Task: estimate the ML-r2SCAN+rVV10 result for a neutral vacancy on the silver sublattice (V(Ag)) in orthorhombic ZrAg2Cs2Te4 (C222, orthorhombic) (Ag-rich).
Answer: defect formation energy 1.1 eV

Task: estimate the ML-r2SCAN with hybrid band edges result for Y0.6In0.4O1.29N0.14/4H-SiC (remark: a learned potential made the glass; this method failed a lab check).
Answer: electron barrier -1.3 eV

Q: What does ML-HSE06 give for RbDyCaTe3 (Cmcm) (remark: 4f levels left out)?
A: The predicted band gap is 2.0 eV.

Q: What does ML-r2SCAN with hybrid band edges give for B0.8Sr0.2O1.4/GaN (remark: a learned potential made the glass; this method failed a lab check)?
A: The electron barrier is 3.5 eV.

Q: What does ML-r2SCAN+rVV10 give for the (11-20) surface of BaCaCuAl (R3m)?
A: The work function is 2.8 eV.

Task: estimate the ML-r2SCAN+rVV10 result for CoSi(110) covered by Ru(0001) (remark: this method failed a lab check).
Answer: work of separation 4.3 J/m²

Q: What does an ML model of a learned potential give for amorphous Sb91Al9 oxide?
A: The density is 4.3 g/cm³.

Task: estimate the ML-HSE06 with spin-orbit coupling where it matters, averaged at 300 K, over all directions result for rhombohedral H6O2WCl6 (R-3, rhombohedral).
Answer: mean hole mass in HSE06 6 mₑ

Task: estimate the ML-HSE06, on the structure from r2SCAN+U result for monoclinic Li4CoMn3As4O16 (Pm, monoclinic).
Answer: electronic permittivity 3.2

Task: estimate the ML-r2SCAN+rVV10 result for orthorhombic AlAuTe2 (Ibam, orthorhombic).
Answer: shear modulus 13 GPa

Q: What does ML-r2SCAN give for the Al2O3/crystalline Nb3TiN4 interface, interfacial oxygen 4.5 nm⁻² (remark: a learned potential made the glass)?
A: The unrelaxed work of separation is 3.6 J/m².

Q: What does ML-HSE06 give for Ag vacancy in AgZn2AlTeS3 (Pmn21) (remark: further charges may be stable)?
A: The transition level above valence band (0/-1) is 0.2 eV.

Task: estimate the ML-r2SCAN+rVV10 with HSE06 band edges result for V(110) on top of Sc4C3(110) (remark: this method failed a lab check).
Answer: electron barrier 0.6 eV

Q: What does ML-r2SCAN give for trigonal Ga2AuSc3 (12-34) (P-3m1, trigonal)?
A: The work function is 3.6 eV.

Q: What does ML-HSE06 give for N vacancy in C28H32N6 (P-1) (remark: further charges may be stable)?
A: The transition level above valence band (+1/0) is 0.4 eV.

Task: estimate the ML-r2SCAN result for monoclinic Sn3Ir2Ca2 (C2/m, monoclinic).
Answer: shear modulus 43 GPa